Estimates, from a fitted model

For each compound: ML-estimated thermal conductivity [W/(cm K)]; ML-estimated heat of formation [eV/at.]
Ca3GaAs3 (calcium gallium arsenide) is 0.018 -1.1
Fe4Os4PtO16 (iron osmium platinum oxide) is 0.079 -1.3
Pd0.0402Rh0.6298Se2 (palladium rhodium selenide) is 0.030 -0.43
Ca6HfO8 (calcium hafnium oxide) is 0.045 -3.4
InAg3Se4 (indium silver selenide) is 0.046 -0.26
CGe is 5.4 0.12
Eu2Zr3InSb4Pt3 is 0.030 -1.1
Rb2MoCl6 (rubidium molybdenum chloride) is 0.010 -1.7